# Machine-learning estimates for known or invented materials (not calculations)

Os (0001) in contact with MgTiO3 (0001)
functional: ML-r²SCAN+rVV10 with HSE06 band edges
φBn: 2.1 eV

Sr (111) in contact with Sr-terminated SrHfO3 (010)
functional: ML-r²SCAN+rVV10 with HSE06 band edges
φBn: 1.1 eV

Ca(001) on Si3N4(0001) (β-silicon nitride structure)
functional: ML-r²SCAN+rVV10 with HSE06 band edges
φBn: 3.1 eV

Re(0001) on HfO2(−111) (baddeleyite structure)
functional: ML-r²SCAN+rVV10 with HSE06 band edges
φBn: 2.0 eV

Ta (110) in contact with KMgF3 (110)
functional: ML-r²SCAN+rVV10 with HSE06 band edges
φBn: 2.9 eV

Ir (111) in contact with YAlO3 (010)
functional: ML-r²SCAN+rVV10 with HSE06 band edges
φBn: 4.4 eV

Ti (0001) in contact with BeO (10−10)
functional: ML-r²SCAN+rVV10 with HSE06 band edges
φBn: 4.6 eV

Ag (001) in contact with Ca-terminated CaZrO3 (010)
functional: ML-r²SCAN+rVV10 with HSE06 band edges
φBn: 2.4 eV

Al(001) on Ti-ended CaTiO3(010) (orthorhombic perovskite structure)
functional: ML-r²SCAN+rVV10 with HSE06 band edges
φBn: 0.2 eV

Pd (111) in contact with BaSO4 (100)
functional: ML-r²SCAN+rVV10 with HSE06 band edges
φBn: 4.0 eV

Ti (0001) in contact with BiOCl (001)
functional: ML-r²SCAN+rVV10 with HSE06 band edges
φBn: 0.4 eV

Al3Sc(111) on LiYF4(112) (scheelite structure)
functional: ML-r²SCAN+rVV10 with HSE06 band edges
φBn: 3.4 eV

Cd (0001) in contact with AlF3 (11−20)
functional: ML-r²SCAN+rVV10 with HSE06 band edges
φBn: 1.1 eV

V (110) in contact with Sr2TiO4 (001)
functional: ML-r²SCAN+rVV10 with HSE06 band edges
φBn: -0.3 eV

Tl(0001) on Y2SiO5(001) (X2 oxyorthosilicate structure)
functional: ML-r²SCAN+rVV10 with HSE06 band edges
φBn: 3.0 eV

Pt (111) in contact with rutile-structured TiO2 (101)
functional: ML-r²SCAN+rVV10 with HSE06 band edges
φBn: 0.9 eV

Rh (111) in contact with LiAlO2 (100)
functional: ML-r²SCAN+rVV10 with HSE06 band edges
φBn: 2.7 eV

Al3Sc (111) in contact with LiGaO2 (100)
functional: ML-r²SCAN+rVV10 with HSE06 band edges
φBn: 1.0 eV

CuAu(101) on LiYF4(101) (scheelite structure)
functional: ML-r²SCAN+rVV10 with HSE06 band edges
φBn: 4.5 eV

Pt (111) in contact with YOF (0001)
functional: ML-r²SCAN+rVV10 with HSE06 band edges
φBn: 4.3 eV

Au(001) on BaO(110) (rock salt structure)
functional: ML-r²SCAN+rVV10 with HSE06 band edges
φBn: 1.6 eV

In (101) in contact with LiYF4 (101)
functional: ML-r²SCAN+rVV10 with HSE06 band edges
φBn: 3.6 eV

RuAl(110) on CeO2(111) (fluorite structure)
functional: ML-r²SCAN+rVV10 with HSE06 band edges
φBn: 0.8 eV

Sn (100) in contact with BaSO4 (100)
functional: ML-r²SCAN+rVV10 with HSE06 band edges
φBn: 3.2 eV